compound	space group	system	theory	remark	result
orthorhombic YFe2Al	Pmma, #51	-	ML-r2SCAN meta-GGA	-	Drude plasma energy ħΩ_p 3.27 eV
non-crystalline FeSiP (atomic ratio Fe:Si:P = 76:5:19)	-	-	ML-r2SCAN meta-GGA	a learned potential made the glass	formation energy -0.13 eV atom⁻¹
monoclinic Rb3Li4Pb3O8	Pm, #6	-	ML-r²SCAN+rVV10	-	estimated energy gap 1.32 eV
Hf2NbGe2	P4/mbm	(211) surface	ML-r²SCAN+rVV10	-	electron work function 4.13 eV
orthorhombic ordered Hg0.25Zn0.75Te	Pmn21, #31	(230) facet	an ML model of the study of adsorption in HSE06 (starting from r²SCAN's structures)	-	adsorption energy E_ads of H at the HSE06 level 1.41 eV
tetragonal Yb2InGe2	P4/mbm, #127	-	ML-r2SCAN meta-GGA	-	estimated energy gap 0.00 eV
monoclinic RbMgAlP2	P2/c, #13	P vacancy, in the growth that favours it most	ML-r²SCAN with HSE06 band edges	further charges may be stable	formation energy (E_F = E_g/2) 1.21 eV
cobalt disilicide (110) contact to 1L germanium selenide	-	-	ML-r²SCAN+rVV10	-	work per unit area to rigidly separate the interface 1.85 J/m^2
CuZn(110) on CdF2(110) (fluorite structure)	-	-	ML-r²SCAN+rVV10	this method failed a lab check	work of separation 1.06 J/m^2
tetragonal Na2Zn11S12	I-4m2, #119	Zn vacancy, in the growth that favours it most	ML-r²SCAN with HSE06 band edges	further charges may be stable	formation energy (E_F = E_g/2) 0.95 eV
rhombohedral NiInV3S8	R3m, #160	-	ML-r2SCAN meta-GGA	without LO-TO splitting	highest-frequency Γ mode without LO–TO splitting 423 1/cm
glassy In–Mg–Ga–Zn–O (20.6 at.% In, 10.3 at.% Mg, 7.7 at.% Ga, 4.3 at.% Zn and 57.1 at.% O)	-	-	ML-r²SCAN+rVV10	a learned potential made the glass	ρ 5.77 g/cm^3
amorphous Al67B19Hf14 oxide	-	-	ML-r²SCAN with HSE06's shift	a learned potential made the glass; this method failed a lab check	estimated Tauc optical gap 6.08 eV
monolayer α-In2Se3 (tetrahedral In down) on NiSi2(111)	-	-	ML-r²SCAN+rVV10	-	work per unit area to rigidly separate the interface 0.29 J/m^2
tetragonal CdZn2F6	P42/mnm, #136	(110) facet	ML-BEEF-vdW, on RPBE's structures	-	H adsorption energy (BEEF-vdW) 0.51 eV
C6H6N4	P21/c	-	ML-r2SCAN meta-GGA	-	shear modulus of elasticity 5.9 GPa
Pt2Au4Ge	I4/mmm	(100) surface	ML-DFT (PBEsol)	-	electron work function 5.12 eV
β-Ga2O3/β-AlxIn1−xGaO3 (x = 0.5) heterojunction on β-Al0.25Ga1.75O3(001)	-	-	an ML model of a dielectric-dependent hybrid with spin–orbit coupling	this method failed a lab check	electron barrier from β-Ga2O3 into β-Al0.5In0.5GaO3 -0.07 eV
nickel antimonide (10-10) (P63/mmc) deposited on PtTe(0001) (R-3m)	-	-	ML-r²SCAN+rVV10	this method failed a lab check	work of separation 0.58 J/m^2
monoclinic Rb3GeS3	C2/c, #15	-	ML-r²SCAN+rVV10	-	estimated energy gap 2.62 eV
rhombohedral Hf5Mg8Fe12Pd8O12	R-3m, #166	-	ML-r2SCAN meta-GGA	-	estimated energy gap 0.00 eV
Ag16NiHg8Sn7Se8S24	Cm	-	ML-r²SCAN+rVV10	-	estimated energy gap 0.05 eV
TiCr2Be4	I4/mmm	Cr and Ti on each other's sites, charge: 0	ML-r2SCAN meta-GGA	-	close anti-site pair energy 0.76 eV
monoclinic Na2TiTe3	C2/m, #12	-	ML-r²SCAN+rVV10	-	estimated energy gap 0.48 eV